Machine-learning estimates, not calculations

Compound; Space group; Case; Theory; Remark; Result
α-Al2O3; R-3c; nearest-neighbour configuration of Be substituting for Al and one Mo atom in place of a host Al atom; ML-estimated HSE06; shallow levels aren't counted; -1/-2 thermodynamic level (from VBM) 6.76 eV
bixbyite Y2O3; -; As on O's site next to C on O's site; estimated HSE06; shallow levels aren't counted; +1/0 ionization level above the VBM 3.53 eV
wurtzite ZnO; P63mc; complex of Ag in place of one Zn atom and Si replacing an O atom; ML-HSE06; shallow levels aren't counted; thermodynamic charge transition level (+5/+3) from the valence band 0.43 eV
germanium; -; first-neighbour pair formed by the Ga-on-Ge substitution and the Ni_i defect; ML-HSE06; shallow levels aren't counted; 0/-1 ionization level above the VBM 0.28 eV
bixbyite In2O3; Ia-3; extra N atom between lattice sites and Al occupying one In site side by side; ML-estimated HSE06; shallow levels aren't counted; location of ε(+3/+2) above the valence band edge 0.5 eV
3C-SiC; -; substitutional B on the C site and one Sb atom in place of a host C atom side by side; surrogate HSE06; shallow levels aren't counted; position of the +1/0 level above the VBM 0.65 eV
low quartz (SiO2); -; F_O substitution next to phosphorus on the oxygen site; ML-estimated HSE06; shallow levels aren't counted; thermodynamic 0/-2 level above the valence band 6.7 eV
cubic ZnS; -; Ge_Zn substitution next to La in place of one Zn atom; estimated HSE06; shallow levels aren't counted; +3/+1 level, VBM-referenced 1.29 eV